# Output of a DFT surrogate (not simulated directly)

Calculations on the Y2O3(110)/CuPd(110) interface with ML-r2SCAN+rVV10 with HSE06 band edges yield an electron barrier of 2.82 eV. With ML-r2SCAN+rVV10 with HSE06 band edges, we obtain for the CdF2(110)/In(101) interface an electron barrier of 0.26 eV. Calculations on the Sr2TiO4(001)/Cu3Au(111) interface with ML-r2SCAN+rVV10 with HSE06 band edges yield an electron barrier of 1.04 eV. Calculations on NiAl(110) on LaScO3(001) (orthorhombic perovskite structure) with ML-r2SCAN+rVV10 with HSE06 band edges yield an electron barrier of 2.23 eV. Calculations on Co(0001) on BeAl2O4(100) (olivine structure) with ML-r2SCAN+rVV10 with HSE06 band edges yield an electron barrier of 5.12 eV. Calculations on the YVO4(100)/Ta(110) interface with ML-r2SCAN+rVV10 with HSE06 band edges yield an electron barrier of 0.35 eV. With ML-r2SCAN+rVV10 with HSE06 band edges, we obtain for the baddeleyite-structured HfO2(−111)/Pt3Sn(111) interface an electron barrier of 2.50 eV. Calculations on the ThO2(110)/Cd(0001) interface with ML-r2SCAN+rVV10 with HSE06 band edges yield an electron barrier of 2.90 eV. With ML-r2SCAN+rVV10 with HSE06 band edges, we obtain for the corundum-structured Al2O3(01−12)/Tl(0001) interface an electron barrier of 3.73 eV. With ML-r2SCAN+rVV10 with HSE06 band edges, we obtain for RuAl(110) on CaO(001) (rock salt structure) an electron barrier of 2.47 eV. Calculations on the ZrSiO4(100)/Al(111) interface with ML-r2SCAN+rVV10 with HSE06 band edges yield an electron barrier of 1.45 eV. With ML-r2SCAN+rVV10 with HSE06 band edges, we obtain for Zn(0001) on LiTaO3(11−20) (lithium niobate structure) an electron barrier of 0.77 eV. With ML-r2SCAN+rVV10 with HSE06 band edges, we obtain for Li(110) on TiO2(110) (rutile structure) an electron barrier of 0.25 eV. Calculations on the BaF2(110)/Pb(111) interface with ML-r2SCAN+rVV10 with HSE06 band edges yield an electron barrier of 3.76 eV. Calculations on the LaOBr(001)/Re(0001) interface with ML-r2SCAN+rVV10 with HSE06 band edges yield an electron barrier of 1.42 eV. Calculations on the Mg-terminated KMgF3(001)/Cu3Au(111) interface with ML-r2SCAN+rVV10 with HSE06 band edges yield an electron barrier of 4.85 eV. Calculations on the MgWO4(−111)/Tl(0001) interface with ML-r2SCAN+rVV10 with HSE06 band edges yield an electron barrier of 0.41 eV. Calculations on the LiTaO3(11−20)/K(110) interface with ML-r2SCAN+rVV10 with HSE06 band edges yield an electron barrier of 0.32 eV. With ML-r2SCAN+rVV10 with HSE06 band edges, we obtain for the ZnWO4(010)/Sr(111) interface an electron barrier of 0.33 eV. Calculations on the YF3(001)/Cu(001) interface with ML-r2SCAN+rVV10 with HSE06 band edges yield an electron barrier of 4.21 eV. Calculations on the YVO4(100)/Ga(010) interface with ML-r2SCAN+rVV10 with HSE06 band edges yield an electron barrier of 0.30 eV. Calculations on Cd(0001) on SrHfO3(001) (orthorhombic perovskite structure) with ML-r2SCAN+rVV10 with HSE06 band edges yield an electron barrier of 2.02 eV. With ML-r2SCAN+rVV10 with HSE06 band edges, we obtain for TiN(001) on YPO4(100) (zircon structure) an electron barrier of 2.50 eV. Calculations on the LiCl(001)/Os(0001) interface with ML-r2SCAN+rVV10 with HSE06 band edges yield an electron barrier of 4.29 eV.